Estimated by a model fitted to DFT

## SiC, H(C) diffusing via V(C) in the -2 charge state, 4H
estimated r2SCAN results
long-range migration barrier: 3.11 eV

## GaN [P63mc], iron migration by the vacancy mechanism, wurtzite, on Ga's site, paired with a vacancy of Ga, charge -4
ML-predicted r2SCAN results
activation energy for migration: 2.01 eV

## InP [F-43m], 0 state of the Be interstitial, zinc-blende
estimated r2SCAN results
migration barrier: 1.03 eV

## CaF2 [Fm-3m], O interstitial in the +2 charge state, fluorite-type
surrogate r2SCAN results
kinetic barrier to long-range diffusion: 0.91 eV

## Ge, 0 state of the interstitial Mg atom, diamond-cubic
ML-predicted HSE06 results
rate-limiting migration barrier: 1.14 eV

## HfO2 [P21/c], interstitial In atom carrying total charge +1, monoclinic
ML-r2SCAN results
migration enthalpy: 2.2 eV

## LaAlO3, Sb(i) in the -1 charge state, rhombohedral
surrogate HSE06 results
long-range migration barrier: 0.9 eV

## WC-type TaN, Al(N) diffusing via V(N)
ML-estimated r2SCAN results
kinetic barrier to long-range diffusion: 5.03 eV

## ZrN, Bi substituting N and migrating via a N vacancy, rock-salt
ML-r2SCAN results
migration barrier: 4.03 eV

## zircon-type ZrSiO$_4$ [I4$_1$/amd], interstitial vanadium diffusion, +3 charge state
estimated r2SCAN results
migration barrier: 0.59 eV

## In2O3, substitutional Ga on the In sublattice diffusing with a In vacancy in charge state -3, bixbyite
ML-HSE06 results
energy barrier for diffusion (excluding formation): 2.03 eV

## GaAs, Cr interstitial in charge state +3, zinc-blende
ML-predicted HSE06 results
migration barrier: 1.32 eV